Estimated by a model fitted to DFT

According to ML-estimated HSE06, substitutional lithium on the tin sublattice beside a calcium atom occupying a tin site in rutile SnO2 [P42/mnm] (remark: shallow levels aren't counted) has a thermodynamic charge transition level (-2/-3) from the valence band of 2.11 eV. According to ML-HSE06, the O monovacancy adjacent to La substituting for Y in bixbyite Y2O3 (remark: shallow levels aren't counted) has a ε(+2/+1) above the valence band maximum of 3.06 eV. According to estimated HSE06, the Si vacancy in the first coordination shell of Te substituting for O in α-quartz SiO2 (remark: shallow levels aren't counted) has a transition level above valence band (+2/+1) of 2.22 eV. At the ML-estimated HSE06 level, the first-neighbour pair formed by Sc occupying one Be site and an extra F atom between lattice sites in wurtzite BeO (remark: shallow levels aren't counted) shows a transition level above valence band (+1/0) of 1.37 eV. According to estimated HSE06, Fe on Ga's site next to Mo on Ga's site in β-Ga2O3 (remark: shallow levels aren't counted) has a position of the 0/-1 level above the VBM of 3.84 eV. According to ML-predicted HSE06, the V_W-Li_i pair in bulk 2H-WSe2 (remark: shallow levels aren't counted) has a 0/-1 level relative to the VBM of 0.43 eV. According to surrogate HSE06, the nearest-neighbour pair of the Fe_Si substitutional defect and Ga occupying one Si site in c-Si (remark: shallow levels aren't counted) has a ε(+1/0) above the valence band maximum of 0.12 eV. According to surrogate HSE06, the nearest-neighbour pair of interstitial O and Mg on the Zr sublattice in baddeleyite (ZrO2) (remark: shallow levels aren't counted) has a -2/-4 level relative to the VBM of 2.93 eV. According to ML-HSE06, a Cl_O substitution next to a Fe atom occupying an Al site in alpha-Al2O3 [R-3c] (remark: shallow levels aren't counted) has a +2/+1 level relative to the VBM of 0.74 eV. According to surrogate HSE06, Re on Hf's site next to Sr on Hf's site in HfO2 [Pca21] (remark: shallow levels aren't counted) has a 0/-1 ionization level above the VBM of 3.05 eV. According to estimated HSE06, one P atom in place of a host Si atom immediately neighbouring the Be_i defect in HfSiO4 [I41/amd] (remark: shallow levels aren't counted) has a transition level above valence band (-1/-3) of 6.12 eV. At the ML-HSE06 level, a complex of Pt at a C site and an O atom at an interstitial site in 4H-SiC (remark: shallow levels aren't counted) shows a +2/+1 ionization level above the VBM of 0.99 eV.